Estimates for ideal, clean interfaces

orthorhombic CoGe2(110) deposited on zinc-blende AlSb(110) was studied in ML-r²SCAN+rVV10 (remark: this method failed a lab check: work of separation), where its work of separation W_sep equals 1.65 J/m^2. cubic TbHg(111) deposited on hexagonal Ta3AlC2(0001) was studied in ML-r²SCAN+rVV10, where its work of separation W_sep equals 3.23 J/m^2. P4/mmm FePt(100) on Pbam Y4C5(110) was studied in ML-r²SCAN+rVV10, where its work of separation W_sep equals 2.98 J/m^2. Within ML-r²SCAN+rVV10, K(110) on KCl(110) (rock salt structure) (remark: this method failed a lab check: a work of adhesion's change between two substrates) is found to have a work of separation W_sep of 0.32 J/m^2. Within ML-r²SCAN+rVV10, C15 YRh2(110) deposited on pyrochlore Ca2Ta2O7(110) (remark: this method failed a lab check: work of separation) is found to have a work of separation W_sep of 1.19 J/m^2. rhombohedral CaCO3(0001) deposited on SiO2(101) (P4_12_12) was studied in ML-r²SCAN+rVV10, where its work of separation W_sep equals 2.47 J/m^2. P63/mmc Os(10-10) on P4/mbm Nb3B2(111) was studied in ML-r²SCAN+rVV10, where its work of separation W_sep equals 6.23 J/m^2. Within ML-r²SCAN+rVV10, Pnma Cr3C2(001) on P63mc GaN(11-20) (remark: this method failed a lab check: work of separation) is found to have a work of separation W_sep of 2.94 J/m^2.